Task: estimate the ML-r²SCAN+rVV10 shifted to the HSE06 gap result for monoclinic Ag₄TeBr₆Cl₄ [P2₁/c, no. 14].
Answer: predicted offset of the absorption onset above the band gap 0.139 eV

Task: estimate the ML-r²SCAN shifted to the HSE06 gap result for cubic MoSCl [F-43m, no. 216].
Answer: predicted offset of the absorption onset above the band gap 0.272 eV

Q: What does ML-r²SCAN shifted to the HSE06 gap give for SrGeSeO6 [P312]?
A: The predicted offset of the absorption onset above the band gap is 0.456 eV.

Task: estimate the ML-r²SCAN shifted to the HSE06 gap+SOC result for rhombohedral NaPbF₃ [R3c, no. 161].
Answer: predicted offset of the absorption onset above the band gap 0.069 eV

Q: What does ML-r²SCAN+rVV10 shifted to the HSE06 gap give for monoclinic Ca₃Y₂UP₆ [C2/m, no. 12]?
A: The predicted offset of the absorption onset above the band gap is 0.185 eV.

Q: What does ML-r²SCAN shifted to the HSE06 gap give for monoclinic SrZnIrO₅ [C2/c, no. 15]?
A: The predicted offset of the absorption onset above the band gap is 0.116 eV.

Task: estimate the ML-r²SCAN+rVV10 shifted to the HSE06 gap result for trigonal C₂O₂F₆ [P-3, no. 147].
Answer: predicted offset of the absorption onset above the band gap 0.116 eV

Task: estimate the ML-r²SCAN+rVV10 shifted to the HSE06 gap result for orthorhombic Rb₂ZrIBrCl₄ [Fdd2, no. 43].
Answer: predicted offset of the absorption onset above the band gap 0.088 eV

Q: What does ML-r²SCAN+rVV10 shifted to the HSE06 gap give for NaSrBi [P4/nmm]?
A: The predicted offset of the absorption onset above the band gap is 0.149 eV.

Q: What does ML-r²SCAN+rVV10 shifted to the HSE06 gap give for monoclinic C₈H₁₃BrN₄O₃ [C2/c, no. 15]?
A: The predicted offset of the absorption onset above the band gap is 0.051 eV.

Q: What does ML-r²SCAN shifted to the HSE06 gap+SOC give for monoclinic Li₂CaI₄ [C2/m, no. 12]?
A: The predicted offset of the absorption onset above the band gap is 0.327 eV.

Task: estimate the ML-r²SCAN+rVV10 shifted to the HSE06 gap result for monoclinic KBiGeS₄ [P2₁/c, no. 14].
Answer: predicted offset of the absorption onset above the band gap 0.286 eV